- interface of SrZrₓSn₁₋ₓO₃ (x = 0.5) with lanthanum scandate, pseudomorphic on K₀.₅Ag₀.₅TaO₃(001): an ML model of a dielectric-dependent hybrid with spin–orbit coupling (remark: this method failed a lab check) hole barrier from the first layer into the second -0.76 eV
- MgTlAs in P2₁/m, substitutional Li impurity at the Mg site (Li_{Mg}): ML-r²SCAN with HSE06 band edges (remark: further charges may be stable) transition level above valence band (0/-1) 0.00 eV
- Ga₂NiHfO₆ in P2₁/c, (100) face: an ML model of the study of adsorption in HSE06+D4 (starting from r²SCAN's structures) adsorption energy of H by HSE06+D4 0.57 eV
- PtSn₂ in P3̄m1, (0001) face: ML-rev-vdW-DF2 surface energy 0.55 J/m²
- silicon(110)–ZrMo₂ interface, with Te segregation: ML-r²SCAN with HSE06 band edges (remark: this method failed a lab check) electron barrier 0.27 eV
- Y₃Al₄InO₁₂ in P6̄, (213̄0) face: ML-r2SCAN ionization energy 5.85 eV
- ThSn2 in Fd-3m: ML-r2SCAN shear modulus 35.8 GPa
- silver(100) on a scandium fluoride (100) substrate: ML-r²SCAN+rVV10 (remark: this method failed a lab check) work of separation 0.30 J/m²